Estimated by a model fitted to DFT

crystal	symmetry	case	theory	remark	result
polar orthorhombic HfO2	-	complex of one Cu atom in place of a host Hf atom and the La_Hf substitutional defect at nearest-neighbour separation	ML-estimated HSE06	shallow levels aren't counted	-2/-3 ionization level above the VBM 2.27 eV
β-Ga2O3	-	substitutional Sn on the Ga site directly beside substitutional Ba on the Ga site	ML-predicted HSE06	-	binding energy evaluated at the conduction band's bottom 0.38 eV
MgO	Fm-3m	mobile interstitial As, q = +1, rock-salt	ML-r2SCAN	-	hopping barrier for long-range diffusion 1.16 eV
C	Fd-3m	nearest-neighbor pair of a V_C vacancy and substitutional chlorine on the carbon sublattice	ML-estimated HSE06	shallow levels aren't counted	-1/-2 level, VBM-referenced 5.24 eV
bulk 2H-WS2	-	complex of silver on the tungsten site and a silicon atom occupying a tungsten site	ML-HSE06	shallow levels aren't counted	ε(-1/-2) above the valence band maximum 0.84 eV
rock-salt TiC	-	Sn on the C site paired with a C vacancy	ML-r2SCAN	-	diffusion barrier 5.32 eV
GaP	F-43m	migration of interstitial Cd, zinc-blende, charge 0	ML-estimated r2SCAN	-	migration barrier 0.88 eV
4H-SiC	-	complex of the As_Si substitutional defect and Cl at an interstitial site at nearest-neighbour separation	surrogate HSE06	shallow levels aren't counted	+2/0 level relative to the VBM 1.89 eV
monoclinic ZrO2	-	substitutional Sr on the Zr site with an interstitial O atom as its nearest neighbour	ML-estimated HSE06	-	energy gain upon Sr_Zr(-2) + O_i(-2) → Sr_Zr–O_i(-4) -0.13 eV
rhombohedral LaAlO3	-	Hf on the Al sublattice immediately neighbouring a single Mn atom replacing Al	ML-predicted HSE06	-	binding energy evaluated at mid-gap 0.31 eV
cubic BN	-	Lu_B substitution beside Cl at a N site	estimated HSE06	-	binding energy (positive if they attract) (Fermi level at the valence band's top) 0.06 eV
Al2O3	R-3c	Pd interstitial, q = +3, corundum	ML-HSE06	-	activation energy for migration 3.16 eV